| Formula | Symmetry | Theory | Imaginary part of the interband dielectric function at 2 eV |
|---|---|---|---|
| AgAuMg2Y2Zr10 | Pmc2_1, no. 26 | ML-r²SCAN | 21.5 |